ML-HSE06 with spin–orbit coupling predicts that the In0.6875Al0.3125As0.8125P0.1875/Al0.5In0.5P heterojunction on a (001) GaAs substrate has a predicted band gap E_g of In0.5Al0.5P of 2.21 eV. ML-HSE06 with spin–orbit coupling predicts that the Al0.75In0.25As0.5625P0.4375/Ga0.5625In0.4375As heterojunction on a (001) InP substrate has a predicted band gap E_g of In0.4375Ga0.5625As of 0.631 eV. ML-HSE06 with spin–orbit coupling gives the Al0.375Ga0.625As0.8125P0.1875/In0.5Al0.25Ga0.25P heterojunction on a (001) InP substrate a predicted band gap E_g of In0.5Al0.25Ga0.25P of 1.69 eV. ML-HSE06 with spin–orbit coupling predicts that the Ge0.78125Si0.21875/Ge0.8125Si0.1875 heterojunction on a (001) Si0.25Ge0.75 substrate has a predicted band gap E_g of Si0.1875Ge0.8125 of 0.89 eV. ML-HSE06 with spin–orbit coupling gives the ZnSe/Ga0.5625Al0.4375As heterojunction on a (001) In0.75Al0.25P substrate a predicted band gap E_g of Al0.4375Ga0.5625As of 1.65 eV. ML-HSE06 with spin–orbit coupling gives the ZnTe/Zn0.5625Mg0.4375S0.4375Te0.5625 heterojunction on a (110) InP substrate a predicted band gap E_g of Zn0.5625Mg0.4375S0.4375Te0.5625 of 2.32 eV. ML-HSE06 with spin–orbit coupling predicts that the In0.125Al0.5Ga0.375As0.5625P0.4375/Cd0.1875Zn0.8125Se heterojunction on a (110) GaAs substrate has a predicted band gap E_g of Zn0.8125Cd0.1875Se of 2.07 eV. ML-HSE06 with spin–orbit coupling predicts that ZnSe0.25Te0.75/In0.6875Ga0.3125As0.5625P0.4375 on Zn0.625Cd0.375Se(001) has a predicted band gap E_g of In0.6875Ga0.3125As0.5625P0.4375 of 0.94 eV. ML-HSE06 with spin–orbit coupling gives Si0.6875Ge0.3125/In0.3125Ga0.6875P on Si(001) a predicted band gap E_g of In0.3125Ga0.6875P of 1.64 eV. ML-HSE06 with spin–orbit coupling gives the Al0.125Ga0.875As0.125Sb0.875/AlAs0.4375P0.3125Sb0.25 heterojunction on a (001) Hg0.625Mg0.375S substrate a predicted band gap E_g of AlAs0.4375P0.3125Sb0.25 of 1.42 eV. ML-HSE06 with spin–orbit coupling predicts that Si0.3125Ge0.6875/Si0.84375Ge0.15625 on Si(001) has a predicted band gap E_g of Si0.84375Ge0.15625 of 1.00 eV. ML-HSE06 with spin–orbit coupling gives the Cd0.6875Hg0.3125Te/Ga0.375Al0.625As heterojunction on a (001) InP substrate a predicted band gap E_g of Al0.625Ga0.375As of 1.53 eV.